Estimated by a model fitted to DFT

Calculations on an YH<sub>2</sub> (111)/BaMoO<sub>3</sub> (111) junction with ML-estimated r2SCAN+rVV10 yield an interface separation energy of 1.6 J m-2.

Calculations on a TbMg (100)/Al (110) junction with ML-estimated r2SCAN+rVV10 yield an interface separation energy of 2.5 J m-2.